{"compound": "orthorhombic NiRu₃Al₄", "space_group": "Pmmm", "method": "ML-r²SCAN", "interband ε2 (0.75 eV)": 27.9}